These calculated values have been blurred a little, so none is exact.

What does approximate r2SCAN give for the shift of the band offsets (Al0.25Ga0.75As less GaAs) of N incorporated on the As sublattice at the Al0.25Ga0.75As-on-GaAs(001) interface (impurity sheet density 1.56×10¹⁴ cm⁻²)? about 0.0 eV.
In this work, the valence band offset (In0.25Ga0.75N less GaN) for the interface between In0.25Ga0.75N and the GaN(0001) substrate at the approximate HSE06 level is about 0.09 eV.
In approximate HSE06 + spin-orbit coupling, the electron barrier from the first layer into the second associated with the Ga0.5Al0.5As–Ga0.3125Al0.6875As heterointerface grown on GaAs(001) is -0.26 eV.
The value we adopt for the approximate HSE06 binding energy (positive if they attract) (between neutral defects) of O on C's site next to Si on C's site in 4H-SiC (P63mc) is 1.54 eV.
In approximate HSE06, the migration barrier (in all three dimensions) associated with V_O-mediated S_O diffusion in MgO (charge state 0) is about 4.99 eV.
As for a defect pair of a C atom occupying a N lattice site and a Be atom occupying a B lattice site in h-BN, the binding energy (positive if they attract) (between neutral defects) with approximate HSE06 comes out at about 0.37 eV.
For TiCo2Ga on ZnO(0001) (remark: this method failed its lab check), approximate r²SCAN with HSE06 band edges gives the electron barrier as about -0.4 eV.
